Neural-network predictions for real and hypothetical materials (not simulated directly).

## monoclinic CaMnO₂Br (space group C2/m, No. 12)
ML-DFT-HSE06 results
predicted band gap: 2.85 eV

## tetragonal MgInGaSe₄ (space group P4₁22, No. 91)
ML-DFT-HSE06 results
predicted band gap: 1.21 eV

## Sc2ZnAs (space group Amm2)
ML-DFT-HSE06 results
predicted band gap: 0.00 eV

## tetragonal K₂ZnSbH₆ (space group I4/mmm, No. 139)
ML-DFT-HSE06 results
predicted band gap: 1.41 eV

## Y3AlTe4Se2 (space group P321)
ML-DFT-HSE06 results
predicted band gap: 1.88 eV

## monoclinic ordered Ga₁.₂Al₀.₈O₃ (space group C2/m, No. 12)
ML-DFT-HSE06 results
predicted band gap: 4.96 eV

## tetragonal Tc₃Au₄Pt (space group I4/mmm, No. 139)
ML-DFT-HSE06 results
predicted band gap: 0.00 eV

## Rb6PtS2 (space group R-3)
ML-DFT-HSE06 results
predicted band gap: 2.43 eV

## monoclinic ordered ZrTe₁.₅Se₀.₅ (space group Pm, No. 6)
ML-DFT-HSE06 results
predicted band gap: 0.00 eV

## C21N (space group P-1)
ML-DFT-HSE06 results
predicted band gap: 0.00 eV

## rhombohedral Sr₂CaC₆O₆N₆ (space group R3̄, No. 148)
ML-GW (G0W0 from r2SCAN) results
predicted band gap: 7.23 eV

## trigonal CsRbPdF₆ (space group P3m1, No. 156)
ML-DFT-HSE06 results
predicted band gap: 4.58 eV

## orthorhombic BaMgCdTe₃ (space group Cmcm, No. 63)
ML-DFT-HSE06 results
predicted band gap: 1.97 eV

## tetragonal ZrAu₂Bi₂ (space group P4/nmm, No. 129)
ML-HSE06 with spin-orbit coupling results
predicted band gap: 0.00 eV

## tetragonal Cd₃La₃MnSe₈ (space group I4/mmm, No. 139)
ML-DFT-HSE06 results
predicted band gap: 0.00 eV

## monoclinic Na₂CuZnF₆ (space group P2₁/c, No. 14)
ML-DFT-HSE06 results
predicted band gap: 4.41 eV

## hexagonal Rb₃Be₂ZnP₃ (space group P6̄2m, No. 189)
ML-DFT-HSE06 results
predicted band gap: 1.65 eV

## C15H15FN2S3 (space group P4/nmm)
ML-DFT-HSE06 results
predicted band gap: 3.18 eV

## tetragonal AgAlSnSe₄ (space group I4̄, No. 82)
ML-DFT-HSE06 results
predicted band gap: 2.04 eV

## TlLaTe2 (space group Fm-3m)
ML-DFT-HSE06 results
predicted band gap: 1.23 eV

## GaHf2NbO8 (space group P-1)
ML-DFT-HSE06 results
predicted band gap: 4.52 eV

## tetragonal TePd₅ (space group P4/mmm, No. 123)
ML-DFT-HSE06 results
predicted band gap: 0.00 eV

## triclinic W₄(Nb₄O₁₃)(NbO₄)(Nb₂O₇) (space group P1̄, No. 2)
ML-DFT-HSE06 results
predicted band gap: 0.37 eV

## PrClF2 (space group P-3m1)
ML-DFT-HSE06 results
remark: 4f levels left out
predicted band gap: 7.03 eV

## orthorhombic Pr₂Ti₃O₉ (space group Pnma, No. 62)
ML-DFT-HSE06 results
remark: 4f levels left out
predicted band gap: 3.83 eV

## trigonal Cr₂VS₆ (space group P3̄1m, No. 162)
ML-DFT-HSE06 results
predicted band gap: 0.00 eV

## cubic Sc₃Ti₃Nb₅Si₅ (space group P2₁3, No. 198)
ML-DFT-HSE06 results
predicted band gap: 0.00 eV

## orthorhombic ordered BaTe₀.₂₅Se₀.₇₅ (space group Pmmm, No. 47)
ML-DFT-HSE06 results
predicted band gap: 2.56 eV

## tetragonal NaYS₄ (space group P4/nbm, No. 125)
ML-DFT-HSE06 results
predicted band gap: 1.94 eV

## C16H16NOP (space group P21)
ML-GW (G0W0 from r2SCAN) results
predicted band gap: 5.79 eV

## Rb2PO2F4 (space group C2/m)
ML-DFT-HSE06 results
predicted band gap: 4.34 eV

## triclinic CuIn₂AsTe₂ (space group P1̄, No. 2)
ML-GW (G0W0 from HSE06) results
predicted band gap: 0.70 eV